| Compound | Space group | Method | Direct optical absorption onset E_onset at 1 μm⁻¹ [eV] |
|---|---|---|---|
| GaI6Pa | P-31m | ML-r2SCAN+U+rVV10 shifted to the HSE06 gap | 2.1 |
| NaS4YZr | P2/m | ML-r2SCAN shifted to the HSE06 gap | 2.6 |
| RbK2Rh3F12 | R-3m | ML-r2SCAN shifted to the HSE06 gap | 3.4 |
| Cu3Te3Y | P-421m | ML-r2SCAN shifted to the HSE06 gap | 1.6 |
| Tl3CrF6 | R-3c | ML-r2SCAN+U shifted to the HSE06 gap | 4.7 |
| As6Ba3Cs4Hg3Na2 | C2/c | ML-r2SCAN+rVV10 shifted to the HSE06 gap | 1.2 |
| C6H4AgO5 | P-43m | ML-r2SCAN+rVV10 shifted to the HSE06 gap | 3.3 |
| Bi2ClNbO5 | P-1 | ML-r2SCAN shifted to the HSE06 gap | 4.1 |
| SrCo2S4 | P2/m | ML-r2SCAN shifted to the HSE06 gap | 2.0 |
| Cu5HgSIBr26 | Cm | ML-r2SCAN+rVV10 shifted to the HSE06 gap | 1.7 |
| Li4Mo3S5 | P-1 | ML-r2SCAN+rVV10 shifted to the HSE06 gap | 2.3 |
| Sr3ZnPdO6 | R-3c | ML-r2SCAN shifted to the HSE06 gap | 4.0 |
| H4Np2Te | R-3m | ML-r2SCAN shifted to the HSE06 gap | 2.2 |
| F8GePbZn2 | I-4 | ML-r2SCAN shifted to the HSE06 gap | 5.4 |
| Cu3Bi2PuO6 | C2/m | ML-r2SCAN shifted to the HSE06 gap | 2.0 |
| Cr4O7Sr | Pbam | ML-r2SCAN shifted to the HSE06 gap | 3.8 |
| GdInTe2 | C2/m | ML-r2SCAN+rVV10 shifted to the HSE06 gap | 1.3 |
| CrF6NaTl2 | Fm-3m | ML-r2SCAN+U shifted to the HSE06 gap | 5.5 |
| YAlMoO6 | P312 | ML-r2SCAN shifted to the HSE06 gap | 3.8 |
| LaO8Sb4 | P-1 | ML-r2SCAN shifted to the HSE06 gap | 3.1 |
| Mg3S9Y4 | I41/amd | ML-r2SCAN+rVV10 shifted to the HSE06 gap | 3.5 |
| CsKBi2O4 | C2 | ML-r2SCAN shifted to the HSE06 gap | 3.4 |
| Ba2MoO8W | I-4 | ML-r2SCAN shifted to the HSE06 gap | 5.6 |
| Ca4P2Te | I4/mmm | ML-r2SCAN+rVV10 shifted to the HSE06 gap | 2.2 |
| CaH6K4 | Cmcm | ML-r2SCAN shifted to the HSE06 gap | 4.4 |
| Ba2Sr3CaMg2Ti4O16 | P3m1 | ML-r2SCAN shifted to the HSE06 gap | 4.3 |
| SrSb3F13 | Pmm2 | ML-r2SCAN+rVV10 shifted to the HSE06 gap | 5.8 |
| Br2H14N10Si8 | P-1 | ML-r2SCAN+rVV10 shifted to the HSE06 gap | 5.6 |
| HoO14P5 | Pbcn | ML-r2SCAN shifted to the HSE06 gap | 8.3 |
| ClH2O2Sc | P21/m | ML-r2SCAN+rVV10 shifted to the HSE06 gap | 5.9 |
| Ac2InO6Si | P21/c | ML-r2SCAN shifted to the HSE06 gap | 2.6 |
| C6H14CaN2O6 | P21 | ML-r2SCAN+rVV10 shifted to the HSE06 gap | 6.7 |